In place of calculations or measurements, all entries below give a machine-learned model's estimate of what the named method would yield. Some random noise has been added.

Estimated r2SCAN | ZrGe on SiGe(110) with N on a host lattice site at the interface (remark: an idealized interface) | dopant segregation energy | -2.4 eV
Note that the estimated r2SCAN interfacial dopant segregation energy for the Mo interstitial placed at the Ir-on-Si(111) interface (remark: an idealized interface) is -1.5 eV.
Estimated neutral-interstitial binding energy for the defect in germanium made by adding an extra Ru atom between lattice sites to the InV complex (estimated HSE06): 2.78 eV.
Q: What is the estimated r2SCAN+rVV10 relaxed separation energy per unit area for Rh(111) on PdCoO2(01-12) (delafossite structure) with a sheet density of 1.0e15 Zr atoms per cm² between them (remark: this method has passed no lab check, and failed one on pairs that react)? A: about 3.28 J/m².
When an empty Ga lattice site with an interstitial Nb atom as its nearest neighbour in In0.5Ga0.5As, with In and Ga in alternate (001) planes (the real alloy is mostly random) is treated with estimated HSE06, the complex binding energy (sum of the two neutral formation energies minus that of the neutral pair) is about 3.8 eV.
The table lists the estimated HSE06 binding energy (neutral pair relative to its separate neutral parts, positive if bound) for substitutional Mg as a nearest neighbour of interstitial H in germanium as 2.0 eV.
For Pd(111) in contact with OsO2(110) (rutile structure) across an interface containing 6.6 Cl atoms per square nanometre (remark: this method has passed no lab check, and failed one on pairs that react), the separation energy per unit area (after relaxation, impurity kept on the side that minimizes the energy) expected from estimated r2SCAN+rVV10 is about 1.29 J/m2.
In estimated HSE06, the binding energy (cost of moving the two defects far apart, all species neutral) associated with zinc-blende ZnS with P occupying one S site sitting right next to Cr at an interstitial site is about 3.8 eV.
As for the nearest-neighbour pair of substitutional H on the O site and a single H interstitial in bixbyite Y2O3, the pairing energy (isolated neutral defects minus neutral pair, positive if bound) with estimated HSE06 comes out at 2.78 eV.
Estimated HSE06 | Y on the Al sublattice directly beside one Mn atom in an interstitial position in α-Al2O3 | pair stabilization energy (energy saved by combining two neutral defects into a neutral complex) | 0.55 eV
